(011̄1)-oriented Hf₂(SiN₂)N₂ surface [No. 164] by ML-r2SCAN+rVV10 => surface energy per unit area 1.6 J/m^2
NbTe (niobium monotelluride) [No. 194] by ML-r²SCAN => G-modulus 58 GPa
(112̄1)-oriented HfCrGe surface [No. 189] by ML-r²SCAN => surface energy per unit area 1.8 J/m^2
Y4Rh3Ni [Pmm2] by ML-r²SCAN => formation energy from the elements -0.7 eV/atom
Ca(BH₄)₂ (calcium tetrahydroborate) [No. 70] by ML-r²SCAN (remark: without LO-TO splitting) => highest optical phonon frequency at Γ 2539 1/cm
(001)-oriented KTa₃Al₃SiPt₈ surface [No. 6] by ML-r²SCAN => ΔE_CO* (r2SCAN) -0.7 eV
Rh₇PdZn₆Se [No. 156] by ML-r²SCAN => G-modulus 68 GPa
CoAgBiPd [No. 166] by ML-r2SCAN+rVV10 => formation energy from the elements 0.1 eV/atom
Na₂TlAs [No. 11] by ML-r2SCAN+rVV10 => estimated band gap 0.4 eV
rhombohedral Sb(0001)/orthorhombic Ba₂ZnAs₂(010) by ML-r2SCAN+rVV10 with HSE06 band edges (remark: this method failed a lab check) => n-type Schottky barrier 0.7 eV
NaIn(C₂O₄)(SO₃)·3H₂O [No. 2] by ML-HSE06 => estimated band gap 5.6 eV
a-S₃₈Si₁₃Se₄₉ by an ML model of a learned potential => mass density 2.9 g/cc